Note: every value here is a machine-learned estimate of the named method's result; none was calculated or measured. Some random noise has been added.

With exchange and correlation described by ML-predicted HSE06, the association energy (energy released on pairing, with all species neutral) for the As_Se substitutional defect as a nearest neighbour of one Cl atom in place of a host Se atom in ZnSe (F-43m) is 2.3 eV.
The ML-predicted HSE06 prediction for the pairwise binding energy of the Ge_Si substitutional defect and P on the C sublattice on neighbouring sites in SiC (F-43m) (remark: all defects neutral) is 0.7 eV.
Property: pair stabilization energy (energy saved by combining two neutral defects into a neutral complex); system: a defect pair in ZrO2 with a single C atom replacing O next to the Ag_i defect; ML-predicted HSE06 value: 3.6 eV.
The binding energy (drop in energy from two distant neutral defects to one neutral pair) for the nearest-neighbour pair of a vacancy left by a missing Zn atom and substitutional Cl on the Te site in ZnTe (F-43m), according to ML-predicted HSE06, is about 2.3 eV.
For a system consisting of an extra Cu atom on the monolayer with the Li_W substitutional defect as its nearest neighbour in monolayer WS2, the ML-predicted HSE06 association energy (energy released on pairing, with all species neutral) is 2.43 eV.
Question: For the nearest-neighbour configuration of a single In vacancy and substitutional As on the Ga site in InGaZnO4 (P2/m), what is the pair binding energy (energy of the isolated neutral defects minus that of the neutral pair) in ML-predicted HSE06? Answer: 4.4 eV.
Density functional theory with ML-predicted HSE06 puts the binding energy (neutral pair relative to its separate neutral parts, positive if bound) for an extra Ag atom between lattice sites and one Zn atom in an interstitial position on neighbouring sites in In0.5Ga0.5As, with In and Ga in alternate (001) planes (the real alloy is mostly random) at about 0.86 eV.
Next is the nearest-neighbour pair of the N-on-As substitution and the Au_i defect in BAs, where ML-predicted HSE06 puts the pair binding strength (energy by which the neutral pair lies below its separate neutral constituents) at 2.86 eV.
Going by ML-predicted HSE06, the neutral-pair binding energy for a defect pair in WSe2 (P63/mmc) with the S interstitial next to one Cr atom in an interstitial position should be about 1.7 eV.
Question: For the 1NN complex of one Pd atom in place of a host Zn atom with an interstitial Al atom in zinc-blende ZnTe, what is the pair binding strength (energy by which the neutral pair lies below its separate neutral constituents) in ML-predicted HSE06? Answer: about 3.0 eV.
Within the ML-predicted HSE06 approximation, the neutral-pair binding energy (positive when the pair is more stable than its separate neutral parts) for S substituting for O and the Na interstitial side by side in bixbyite Sc2O3 takes the value -0.2 eV.
For Al2O3 (R-3c) containing substitutional C on the O site and the Fe_Al substitutional defect as nearest neighbours, the pair stabilization energy (energy saved by combining two neutral defects into a neutral complex) at the ML-predicted HSE06 level of theory is 2.3 eV.
Estimated pair binding strength (energy by which the neutral pair lies below its separate neutral constituents) for Br occupying one Se site adjacent to Te at a site normally held by Se in monolayer MoSe2 (ML-predicted HSE06): 0.6 eV.
